According to ML-DFT-r2SCAN, RbLiCrO₄ in P31c, trigonal (at 300 K) has a κ_lat without phonon-isotope scattering of 0.92 W/mK.

According to ML-r2SCAN+rVV10, thallium indium ditelluride in Pna2₁, orthorhombic (at 300 K) has a κ_lat without phonon-isotope scattering of 0.39 W/mK.

According to ML-r2SCAN+rVV10, Al₇Sn₂GeSiP₇ in P3m1, trigonal has a κ_L (avg., isotopically pure, 300 K, r2SCAN-BTE) of 40 W/mK.

According to ML-DFT-r2SCAN, CaZrF6 in R-3 (at 300 K) has a κ_lat without phonon-isotope scattering of 1.28 W/mK.

At the ML-DFT-r2SCAN level, MgGa₂Te₄ in Cccm, orthorhombic shows a κ_L (avg., isotopically pure, 300 K, r2SCAN-BTE) of 2.15 W/mK.

According to ML-DFT-r2SCAN, RbCr₅Se₈ in C2/m, monoclinic (at 300 K) has a κ_lat without phonon-isotope scattering of 2.64 W/mK.

At the ML-r2SCAN+U+rVV10 level, Mn3Te4W2O24 in P21 (at 300 K) shows a κ_lat without phonon-isotope scattering of 8.4 W/mK.

At the ML-DFT-r2SCAN level, NeBa₄Ca₂Al₄P₁₀ in P-1, triclinic (at 300 K) shows a κ_lat without phonon-isotope scattering of 2.04 W/mK.

At the ML-DFT-r2SCAN level, Zn₂GaNbN₄ in Pmn2₁, orthorhombic (at 300 K) shows a κ_lat without phonon-isotope scattering of 41 W/mK.

At the ML-r2SCAN+rVV10 level, Ca2GeS4 in Pnma shows a κ_L (avg., isotopically pure, 300 K, r2SCAN-BTE) of 3.8 W/mK.

According to ML-DFT-r2SCAN, Zn₂Sn₂AsP₃ in C2, monoclinic (at 300 K) has a κ_lat without phonon-isotope scattering of 28.9 W/mK.

At the ML-DFT-r2SCAN level, Zn₂SbF₇ in Pc, monoclinic (at 300 K) shows a κ_lat without phonon-isotope scattering of 1.21 W/mK.